HfCr5 (Cmmm) was studied in ML-r²SCAN, where its single-crystal elastic constant C12 equals 37 GPa.
Ba2TeS3 (Immm) was studied in ML-r²SCAN+rVV10, where its single-crystal elastic constant C12 equals 22 GPa.
Ba₂RhAuGe₄ (Amm2, #38) was studied in ML-r²SCAN+rVV10, where its single-crystal elastic constant C12 equals 49 GPa.
Zr₃NpTe (P2₁/m, #11) was studied in ML-r²SCAN, where its single-crystal elastic constant C12 equals 60 GPa.
Li₂SrTiS₄ (I4̄2m, #121) was studied in ML-r²SCAN+rVV10, where its single-crystal elastic constant C12 equals 34 GPa.
La₃Cu₂Sb (P6₃/mcm, #193) was studied in ML-r²SCAN+rVV10, where its single-crystal elastic constant C12 equals 45 GPa.
Within ML-r²SCAN, Zr₅SiBS (Cm, #8) is found to have a single-crystal elastic constant C12 of 85 GPa.
Within ML-r²SCAN, LiGaMo2O8 (P2/c) is found to have a single-crystal elastic constant C12 of 78 GPa.
Within ML-r²SCAN+rVV10, Rb₂(OH)I (P2₁/m, #11) is found to have a single-crystal elastic constant C12 of 10 GPa.
MgBe₇Te₈ (P4/m, #83) was studied in ML-r²SCAN+rVV10, where its single-crystal elastic constant C12 equals 29 GPa.
Within ML-r²SCAN, FeCoIrSi (F4̄3m, #216) is found to have a single-crystal elastic constant C12 of 209 GPa.
RhAuF6 (P21/c) was studied in ML-r²SCAN, where its single-crystal elastic constant C12 equals 24 GPa.